Estimated by a model fitted to DFT

At the estimated HSE06 level, Cu at an Y site next to Te replacing an O atom in bixbyite Y2O3 (remark: shallow levels aren't counted) shows a E(-1/-2) − E_VBM of 2.9 eV.
According to ML-estimated HSE, the vanadium–vacancy pair moving on the C sublattice in 4H-SiC [P6₃mc] (+1 charge state) has a migration barrier of 5.15 eV.
According to ML-estimated HSE06, the Ba_Ga-N_i pair in wurtzite GaN (remark: shallow levels aren't counted) has a depth of the +2/+1 level below the CBM of 2.2 eV.
At the ML-HSE06 level, the Ga_N-P_N complex in β-Si3N4 shows a binding energy, neutral complex from neutral partners of 0.64 eV.
According to ML-estimated HSE06, a nearest-neighbor pair of a H interstitial and interstitial Be in zinc-blende ZnSe (remark: shallow levels aren't counted) has a charge transition level (+3/+1) below the conduction band minimum of 1.96 eV.
At the ML-predicted r2SCAN level, Ge atom at an interstitial site carrying total charge +2 in Al2O3 [R-3c] (corundum) shows a migration energy of 2.44 eV.
According to ML-predicted HSE06, As on Ga's site next to Cd on Ga's site in zinc-blende GaAs (remark: shallow levels aren't counted) has a +1/0 level below the conduction band minimum of 0.58 eV.
At the ML-predicted HSE06 level, a complex of Ba in place of one Zr atom and a Sc_Zr substitution in monoclinic ZrO2 [P21/c] shows an equilibrium binding energy at the host's own trapped hole's level of 0.18 eV.
According to estimated HSE06, La occupying one Hf site directly beside the Zn-on-Si substitution in HfSiO4 [I41/amd] has a binding energy (positive if they attract) (La_Hf(0) + Zn_Si(+1) → La_Hf–Zn_Si(+1)) of 0.53 eV.
At the surrogate HSE06 level, C replacing an O atom paired with Fe replacing an In atom in bixbyite In2O3 (remark: shallow levels aren't counted) shows a transition level above valence band (+5/+3) of 1.69 eV.
According to ML-estimated HSE06, substitutional As on the In sublattice paired with P on the Ga site in InGaZnO4 [P2/m] (an ordered alloy) has a binding energy (positive if they attract) (Fermi level at mid-gap) of -0.83 eV.
At the ML-estimated HSE06 level, Sn substituting for Ti directly beside Te at a site normally held by O in rutile TiO2 [P42/mnm] shows a neutral-state association energy of -0.06 eV.
According to ML-estimated HSE06, a single Na interstitial immediately neighbouring Ba at a site normally held by Hf in Hf0.5Zr0.5O2 in hafnia's polar orthorhombic form, with Hf and Zr in alternate (001) planes (remark: shallow levels aren't counted) has a -1/-3 thermodynamic level (from VBM) of 5.43 eV.
At the surrogate HSE06 level, a complex of W replacing an Al atom and a Li interstitial in wurtzite AlN [P63mc] shows a charge-conserving binding energy for W_Al(+3) + Li_i(+1) → W_Al–Li_i(+4) of -1.42 eV.
According to ML-predicted HSE06, Pt substituting for Si with one Ni atom in an interstitial position as its nearest neighbour in silicon (remark: shallow levels aren't counted) has a (0/-1) level measured from the valence band maximum of 0.82 eV.
At the estimated HSE06 level, a complex of Ga replacing a Mg atom and a Be atom at an interstitial site in MgO [Fm-3m] (remark: shallow levels aren't counted) shows a ε(+3/+1) above the valence band maximum of 4.22 eV.